Estimates, from a fitted model

# ML-estimated band gap [eV]; ML-estimated polycrystalline shear modulus [GPa]; ML-estimated Debye temperature [kelvin]; ML-estimated room-temperature thermal conductivity [W/(cm K)]; ML-estimated bulk modulus K [GPa]
In₀.₀₁Sn₀.₉₉S: 1.10 21 220 0.0140 34.9
Na2SrGeSe4: 2.72 15 210 0.0110 28.8
Fe₁.₉₂Al₀.₀₈O₃ [Pna2₁, No. 33]: 2.21 68 560 0.071 192
Yb₀.₇₅Y₀.₂₅N: 1.83 90 410 0.057 174
Ti₂Ca₃Ge₃Te₁₂: 0.41 15 180 0.0061 30.2
Cd₀.₆₂Hg₀.₃₈Te: 0.59 15 150 0.0104 40.1
HLiSi₂O₅: 8.00 40 590 0.0288 52
Cd0.74Zn0.26O: 2.55 45 350 0.053 147